Learned estimates of DFT results for known or invented materials (not first-principles results).

1. RbNbB2O6 [Pmn21, no. 31]: ML-DFT-r2SCAN frequency of the strongest IR mode 1255 cm-1
2. BaCa2F6 [I4/mmm]: ML-DFT-r2SCAN frequency of the strongest IR mode 238 cm-1
3. TeO3 [Pbcn, no. 60]: ML-DFT-r2SCAN frequency of the strongest IR mode 637 cm-1
4. TlZnCr3Ga2Te2S8 [P1, no. 1]: ML-DFT-r2SCAN frequency of the strongest IR mode 312 cm-1
5. Na2CO3 [P1]: ML-DFT-r2SCAN frequency of the strongest IR mode 1445 cm-1
6. SrTi(AsO4)2 [C2/c]: ML-DFT-r2SCAN frequency of the strongest IR mode 712 cm-1
7. Y4Si2GeIr4O20 [Pm, no. 6]: ML-DFT-r2SCAN frequency of the strongest IR mode 754 cm-1
8. Sr3SbN [Pm-3m, no. 221]: ML-r2SCAN+rVV10 and r2SCAN frequency of the strongest IR mode 278 cm-1
9. Cu4MnP2S7 [C2]: ML-r2SCAN and PBEsol+U frequency of the strongest IR mode 488 cm-1
10. BaSnSi2O7 [C2]: ML-DFT-r2SCAN frequency of the strongest IR mode 916 cm-1
11. RbMgCl3 [P63/mmc, no. 194]: ML-r2SCAN+rVV10 and r2SCAN frequency of the strongest IR mode 305 cm-1
12. NaCeP4O12 [C2/c, no. 15]: ML-r2SCAN+U and HSE06 frequency of the strongest IR mode 1060 cm-1
13. LiGeO(PO4) [Pnma, no. 62]: ML-DFT-r2SCAN frequency of the strongest IR mode 996 cm-1
14. Sr2CuO2(SnO3) [I4/m]: ML-r2SCAN and HSE06 frequency of the strongest IR mode 442 cm-1
15. SiSb [C2/m, no. 12]: ML-r2SCAN+rVV10 and r2SCAN frequency of the strongest IR mode 311 cm-1
16. Rb6Ac3H10F5 [R3, no. 146]: ML-DFT-r2SCAN frequency of the strongest IR mode 564 cm-1
17. RbTiBr3 [Pnma]: ML-r2SCAN+rVV10 and r2SCAN frequency of the strongest IR mode 191 cm-1
18. SbAsO3 [P21/c, no. 14]: ML-r2SCAN+rVV10 and r2SCAN frequency of the strongest IR mode 576 cm-1
19. KSrP3O9 [P-6c2, no. 188]: ML-DFT-r2SCAN frequency of the strongest IR mode 1047 cm-1
20. Ba2In(OH)7 [C2/c, no. 15]: ML-r2SCAN+rVV10 and r2SCAN frequency of the strongest IR mode 1544 cm-1
21. Ga2S3 [P61, no. 169]: ML-r2SCAN+rVV10 and r2SCAN frequency of the strongest IR mode 314 cm-1
22. TiNI [R-3m, no. 166]: ML-r2SCAN+rVV10 and r2SCAN frequency of the strongest IR mode 381 cm-1
23. Al4Ti3O12 [P1, no. 1]: ML-DFT-r2SCAN frequency of the strongest IR mode 509 cm-1
24. Ba2LaNbO6 [I4/m, no. 87]: ML-DFT-r2SCAN frequency of the strongest IR mode 376 cm-1
25. BiIn3(BO3)4 [R32, no. 155]: ML-r2SCAN+U and HSE06 frequency of the strongest IR mode 1217 cm-1
26. LiAt·H2O [Pmma, no. 51]: ML-r2SCAN+U and HSE06 frequency of the strongest IR mode 2322 cm-1
27. Ba3P4Pb3O16 [P1, no. 1]: ML-DFT-r2SCAN frequency of the strongest IR mode 1023 cm-1
28. K2CO3 [P21/m]: ML-DFT-r2SCAN frequency of the strongest IR mode 1413 cm-1
29. HgGeSiO5 [C2/c, no. 15]: ML-DFT-r2SCAN frequency of the strongest IR mode 855 cm-1
30. Ba2Hf3Sn2GeO14 [Amm2, no. 38]: ML-DFT-r2SCAN frequency of the strongest IR mode 458 cm-1
31. C8H12O6P2 [P21/c, no. 14]: ML-r2SCAN+rVV10 and r2SCAN frequency of the strongest IR mode 2232 cm-1
32. MgGa2OS3 [P1]: ML-r2SCAN+rVV10 and r2SCAN frequency of the strongest IR mode 524 cm-1